Estimated by a model fitted to DFT

Task: estimate the ML-estimated hybrid DFT (HSE06) result for a defect pair of a vacancy on the Si sublattice and a substitutional Sc impurity at the C site in 4H-SiC.
Answer: binding energy (positive if they attract) (between neutral defects) 5.03 eV

Q: What does ML-predicted hybrid DFT (HSE06) give for Zn hopping between interstitial positions in zircon-type HfSiO4 [I4_1/amd] (1+ charge state)?
A: The migration barrier is 0.21 eV.

Q: What does ML-estimated hybrid DFT (HSE06) give for a defect pair of a vacancy on the Al sublattice and a substitutional Sb impurity at the Al site in θ-Al2O3 (remark: shallow levels aren't counted)?
A: The transition level above valence band (-1/-3) is 5.13 eV.

Q: What does ML-hybrid DFT (HSE06) give for vacancy-mediated Se diffusion on the O sublattice in magnesium oxide (MgO) (neutral charge state)?
A: The migration barrier is 4.98 eV.